Machine-learning estimates, not calculations

{"formula": "monoclinic ZrO₂", "sg": "No. 14", "case": "complex formed by a substitutional Ba impurity at the Zr site and a substitutional P impurity at the O site", "xc": "ML-HSE06", "remark": "shallow levels aren't counted", "transition level below conduction band (+1/-1) [eV]": 2.25}